Estimates for ideal, clean interfaces

When Pt(111) on CaSnO3(001) (orthorhombic perovskite structure) is calculated with ML-r2SCAN+rVV10 (remark: this method failed a lab check: a work of adhesion's change between two substrates), the interface separation energy is 1.64 J m-2.

When hexagonal YB2 (10-11)/trigonal NiTe2 (0001) is calculated with ML-r2SCAN+rVV10, the work of separation per unit area is 1.55 J m-2.

When Pm-3m NdHg(110) on Pm-3m ZrRh3(111) is calculated with ML-r2SCAN+rVV10, the work of separation per unit area is 3.08 J m-2.

When Pm-3m YbHg(110) on P-3m1 Ag2F(01-11) is calculated with ML-r2SCAN+rVV10, the work of separation per unit area is 2.7 J m-2.